Estimates from a network trained on simulations for materials that may not exist (not calculations)

Q: What does ML-r2SCAN shifted to the HSE06 gap give for NdMoO$_{4}$Br (space group P-1) (remark: 4f levels left out)?
A: The estimated optical absorption onset relative to E$_{g}$ is 0.97 eV.

Task: estimate the ML-hybrid DFT (HSE06) result for NpInSbMoO$_{8}$ (space group C2/c).
Answer: index of refraction (n) 2.2

Q: What does ML-r2SCAN+rVV10 give for Ti$_{2}$N(110) covered by Cu$_{3}$Au(111)?
A: The vertical distance across the interface is 1.7 angstrom.

Task: estimate the ML-DFT (r2SCAN) result for MnNb4Ga3Ni8 (space group P1).
Answer: unscreened Drude plasma energy 2.1 eV

Task: estimate the ML-r2SCAN+rVV10 result for Mn$_{3}$Ni (space group Pm-3n).
Answer: Fermi-level spin polarization magnitude 20 %

Task: estimate the ML-r2SCAN+rVV10 result for Ac$_{4}$Bi$_{2}$S$_{9}$ (space group Pnma).
Answer: DOS effective mass m$_{d}$* of the conduction band 1.0 m_e

Q: What does ML-r2SCAN + SOC give for SrPb3F8 (space group I4/mmm)?
A: The SOC-induced conduction-band spin splitting is 0 meV.

Task: estimate the ML-DFT (r2SCAN) result for Ti3VS2 (space group Pmm2).
Answer: abs. cross section per particle volume (small sphere in water, 700–1350 nm) 4.1 μm²/μm³

Task: estimate the ML-r2SCAN+rVV10 result for Ni3SnBiC3 (space group P4/mmm).
Answer: sound velocity v$_{T}$ (shear mode) 2.3 km/s

Task: estimate the ML-DFT (r2SCAN) result for WNiCu$_{2}$ (space group P4/nmm).
Answer: R(450 nm) 57 %

Task: estimate the ML-r2SCAN shifted to the HSE06 gap result for Na$_{2}$UGe$_{2}$O$_{2}$F$_{12}$ (space group Pc).
Answer: direct absorption edge (α = 10 μm⁻¹) 5.9 eV

Task: estimate the ML-DFT (r2SCAN) result for Mg$_{4}$B$_{6}$O$_{12}$S (space group I-43m).
Answer: DOS effective mass m$_{d}$* of the conduction band 0.5 m_e